Estimates, from a fitted model

For each compound: ML-estimated band gap energy [eV]; ML-estimated atomic volume [Å³/atom]; ML-estimated bulk modulus [GPa]; ML-estimated energy of formation [eV/atom]; ML-estimated shear modulus [GPa]
Pb0.92Sr0.08O2 = 1.83, 13.94, 137, -1.1, 45
CuGa0.96Sn0.04S2 = 2.38, 18.89, 89, -0.73, 36
DyCu₂PO₆ = 2.86, 11.75, 95, -2.3, 47
Zn₀.₅Pd₀.₅O = 1.39, 11.50, 153, -1.2, 53
CsScP₂S₆ = 2.80, 26.4, 20.4, -1.1, 11
K₂Li₃GeP₂.₉₄As₀.₀₆ [Pnma] = 1.84, 21.1, 30.8, -0.66, 22
K2Ge0.3Sn1.7Cd3S8 = 2.54, 26.8, 23.4, -0.9, 12
Na₂ZnSi₀.₁₆Ge₁.₈₄S₆ = 3.06, 23.0, 28.3, -0.9, 14
K2CdSnS4 = 2.85, 26.1, 22.6, -1.0, 13
Tl₂SnO₃ = 2.36, 18.67, 31.5, -1.2, 16
Cs₂Ta₄O₁₁ = 3.93, 15.62, 106, -3.0, 58
Pt₂N₅ [Pbcn] = 1.87, 11.02, 131, 0.54, 76
NbCuS₃ = 1.07, 19.84, 43.3, -0.9, 23
Co₂TiBi₄Se₁₂ [C2/m] = 0.40, 24.2, 40.2, -0.46, 19
In₁.₈K₀.₂GeTe₃ = 0.77, 31.6, 27.0, -0.35, 14
YGeAs2ClO6 = 4.24, 15.63, 53, -2.1, 29
TbTc₂Te₅ = 0.13, 26.1, 50.1, -0.62, 26
SmZnGaSe₄ = 2.16, 25.1, 46.4, -1.3, 25
Cd₀.₉₈Ba₀.₀₂S [P6₃mc] = 2.48, 25.2, 60, -0.80, 17
SnSe₀.₉I₀.₁ [Pnma] = 0.93, 27.7, 31.8, -0.43, 17
Pb₀.₅Sn₀.₅Se = 0.23, 27.7, 48.2, -0.46, 25
Cu₀.₆₇Zn₂.₃₃InS₄ = 2.22, 20.7, 70, -0.9, 28
Eu₀.₀₁Sr₀.₉₉Zn₂N₂ = 1.57, 13.55, 119, -0.52, 80
Cd₀.₀₆In₀.₉Te₀.₁As₀.₉₄ = 0.55, 28.3, 57, -0.28, 26